ML-r2SCAN and r2SCAN+rVV10 gives Ag2BaS3TeTi (P1) a refractive index anisotropy (Δn) of 0.179.
ML-HSE06 gives GaNa5S4 (Imm2) a refractive index anisotropy (Δn) of 0.030.
ML-HSE06 predicts that ordered Mg0.5Zn0.5WN2 (P-3m1) has a refractive index anisotropy (Δn) of 0.877.
ML-HSE06 gives BrInO3Te (P21/c) a refractive index anisotropy (Δn) of 0.202.
ML-r²SCAN predicts that MoO9Sr3TiZn (P63mc) has a refractive index anisotropy (Δn) of 0.031.
ML-HSE06 predicts that AlFe2O15V3Zn3 (R3c) has a refractive index anisotropy (Δn) of 0.046.
ML-HSE06 predicts that GaSbSe3 (Pnma) has a refractive index anisotropy (Δn) of 0.432.
ML-HSE06 gives MgBeTe2 (P-4m2) a refractive index anisotropy (Δn) of 0.013.